Surrogate-model predictions

* cubic LaSb(100) on a hexagonal PrBr₃(112̄0) substrate: ML-predicted r²SCAN+rVV10 (remark: this method failed a lab check: work of separation) ideal work of separation 0.34 J/m^2
* cubic YbHg(100) on an orthorhombic Pd₃B(001) substrate: ML-predicted r²SCAN+rVV10 ideal work of separation 3.04 J/m^2